Rough figures, taken from calculations and perturbed at random.

We consider P for Si in the film (site 24, with 6 Ti and 3 Si as neighbours) at a contact of amorphous Ti0.50Si0.50 on Si, wide sample 7, for which the approximate HSE06 with spin–orbit coupling segregation energy ΔE<sub>seg</sub> vs. bulk is about -0.67 eV.
The entry for the Ga-for-Si substitution in layer 1 of a-Ti<sub>0.50</sub>Si<sub>0.50</sub>/Si interface sample 14 (site 3, NN: 4 Ti + 2 Si) records the approximate r2SCAN (VASP, unrelaxed) segregation energy ΔE<sub>seg</sub> vs. bulk as about -0.62 eV.
Approximate r2SCAN (VASP, relaxed) predicts the segregation energy ΔE<sub>seg</sub> vs. bulk for the S-for-Si substitution in layer 1 of a-Ti<sub>0.50</sub>Si<sub>0.50</sub>/Si interface sample 1 (site 1, NN: 2 Ti + 4 Si) to be -2.02 eV.
The segregation energy ΔE<sub>seg</sub> vs. bulk that approximate HSE06 with spin–orbit coupling assigns to the Sn-for-Si substitution in layer 1 of wide a-Ti<sub>0.50</sub>Si<sub>0.50</sub>/Si interface sample 9 (site 2, NN: 1 Ti + 4 Si) is -0.53 eV.
The segregation energy ΔE<sub>seg</sub> vs. bulk for the P-for-Si substitution in layer 2 of a-Co<sub>0.50</sub>Si<sub>0.50</sub>/Si interface sample 1 (site 2, NN: 1 Co + 4 Si), according to approximate r2SCAN (VASP, relaxed, k points: 4), is about -0.7 eV.
With exchange and correlation described by approximate r2SCAN (VASP, relaxed, spin orbit: False), the segregation energy ΔE<sub>seg</sub> vs. bulk for the Sn impurity occupying Si site 7 in the amorphous Ti<sub>0.50</sub>Si<sub>0.50</sub> contact film on Si (sample 21, neighbouring atoms: 4 Ti and 4 Si) is about -0.1 eV.
Approximate r2SCAN (VASP, relaxed, spin orbit: False) | substitutional In on Si site 1 of plane 2, with 4 Si nearest neighbors, in sample 1 of an amorphous Pt<sub>0.50</sub>Si<sub>0.50</sub> contact to Si | segregation energy ΔE<sub>seg</sub> vs. bulk | 0.0 eV
For the segregation energy ΔE<sub>seg</sub> vs. bulk for the P-for-Si substitution in layer 1 of a-Co<sub>0.50</sub>Si<sub>0.50</sub>/Si interface sample 2 (site 1, NN: 1 Co + 3 Si), the approximate HSE06 (Ansatz, unrelaxed, k points: 2) value is -0.73 eV.
Within the approximate HSE06 with spin–orbit coupling approximation, the segregation energy ΔE<sub>seg</sub> vs. bulk for substitutional Al on Si site 3 of plane 4, with 4 Si nearest neighbors, in wide sample 3 of an amorphous Ti<sub>0.50</sub>Si<sub>0.50</sub> contact to Si takes the value -1.16 eV.
For Sb for Si in the film (site 4, with 8 Ti and 1 Si as neighbours) at a contact of amorphous Ti0.50Si0.50 on Si, sample 23, we find the approximate r2SCAN (VASP, relaxed) segregation energy ΔE<sub>seg</sub> vs. bulk to be about -0.64 eV.
